Estimates, from a fitted model

For each compound: ML-estimated mean atomic volume [Å³]; ML-estimated Debye temperature [K]; ML-estimated formation energy [eV/atom]; ML-estimated thermal conductivity [W/(cm K)]
barium silver copper oxide Ba₄AgCuO₈ | 16.4 304 -2.00 0.0145
CaSi₁.₉₇Ge₀.₀₃N₂O₂ | 12.0 668 -2.32 0.066
intermetallic TbSn₂Rh₂ (space group I4/mmm) | 20 255 -0.82 0.194
nickel gadolinium arsenide Ni₅GdAs | 13.7 340 -0.47 0.185
MoPb₃Br₂O₅ | 20 170 -1.51 0.0073
barium calcium bismuth antimonide BaCa₂BiSb | 38 195 -1.13 0.0164
cesium silver yttrium chloride Cs₂AgYCl₆ | 31 176 -2.20 0.00481
Sb₀.₇₅As₀.₂₅ | 28 213 -0.03 0.057
Sr2ZnCuSO3 | 15.0 370 -2.15 0.0235
KZn₂CdY₂O₆F (space group P3̄1c) | 14.0 390 -2.67 0.0223
ErAs₀.₅P₀.₅ | 23 315 -1.67 0.059
K₄BaP₂S₈ | 27 222 -1.31 0.0080
IrO₁₄P₂Pb₃Zn₃ | 13.8 293 -1.78 0.0143
CdBHO₃ | 10.4 376 -1.86 0.0287
CaLa₂P₂O₈ | 13.4 457 -3.43 0.0248
CaH₁₀C₂Br₃O₃ | 12.9 240 -0.94 0.0110
HoCrS2O | 15.9 359 -2.17 0.0274
CaCo₂(VO₄)₂ (space group P1̄) | 12.2 432 -2.29 0.0228
Na₉AlSn₂Se₂O₁₄ | 13.1 398 -1.95 0.0147
RbP₃BaO₉ | 15.5 336 -2.74 0.0124
FeH2C5Br2O6 | 16.6 219 -0.74 0.0220
zirconium oxide ZrO₂₂ | 14.8 238 -0.31 0.0179
praseodymium copper phosphide Pr₂CuP | 24 255 -0.96 0.089
calcium platinum bromide CaPtBr₆ | 30 129 -1.11 0.0083